Machine-learning estimates, not calculations

We ran ML-estimated r2SCAN+rVV10 on a tetragonal tantalum arsenide (103)/α-Th(110) junction and found that its work of separation is 2.76 J/m².
When P63/mmc TiSe(10-10) on P42/mnm ZnSb2O6(100) is calculated with ML-estimated r2SCAN+rVV10 (remark: this method failed a lab check: work of separation), the work of separation is 2.45 J/m².
When a hexagonal titanium diboride (0001)/rhombohedral thallium antimony telluride (0001) junction is calculated with ML-estimated r2SCAN+rVV10 (remark: this method failed a lab check: work of separation), the work of separation is 2.03 J/m².
We ran ML-estimated r2SCAN+rVV10 on a cubic ZrRh3(100)/α-Ta(111) junction and found that its work of separation is 5.77 J/m².
When strontium(111) bonded to yttrium orthosilicate (001) (X2 oxyorthosilicate type) is calculated with ML-estimated r2SCAN+rVV10 (remark: this method failed a lab check: a work of adhesion's change between two substrates), the work of separation is 1 J/m².
We ran ML-estimated r2SCAN+rVV10 on Pm-3m TmAu(110) on Pnma BaCeO3(001) (remark: this method failed a lab check: work of separation) and found that its work of separation is 2.12 J/m².
We ran ML-estimated r2SCAN+rVV10 on P42/mnm RuO2(101) on P63/mmc Ti3AlC2(0001) and found that its work of separation is 5.68 J/m².
When a hexagonal tantalum diboride (10-11)/hexagonal Ti2AlC(0001) junction is calculated with ML-estimated r2SCAN+rVV10, the work of separation is 4.64 J/m².
When a cubic TiIr3(110)/orthorhombic AlGaN2(100) [wurtzite (11-20)] junction is calculated with ML-estimated r2SCAN+rVV10 (remark: this method failed a lab check: work of separation), the work of separation is 2.57 J/m².
We ran ML-estimated r2SCAN+rVV10 on I213 Hg3S2Cl2(100) on Pm-3m CsPbCl3(100) and found that its work of separation is 0.37 J/m².
When an orthorhombic strontium zinc oxide (100)/cubic boron arsenide (111)B junction is calculated with ML-estimated r2SCAN+rVV10, the work of separation is 1.16 J/m².
When F-43m GaN(110) on F-43m TaRuSb(110) is calculated with ML-estimated r2SCAN+rVV10, the work of separation is 2.52 J/m².
When a γ′-Cu3Al(001)/hexagonal Nb2AlC(0001) junction is calculated with ML-estimated r2SCAN+rVV10, the work of separation is 4.17 J/m².
We ran ML-estimated r2SCAN+rVV10 on an orthorhombic ditungsten carbide (111)/tetragonal niobium arsenide (101) junction and found that its work of separation is 3.63 J/m².
When a L12 ScRh3(100)/cubic calcium oxide (100) junction is calculated with ML-estimated r2SCAN+rVV10 (remark: this method failed a lab check: work of separation), the work of separation is 1.17 J/m².
When a cubic Laves phase PrPt2(110)/tetragonal copper aluminum diselenide (110) junction is calculated with ML-estimated r2SCAN+rVV10 (remark: this method failed a lab check: work of separation), the work of separation is 1.62 J/m².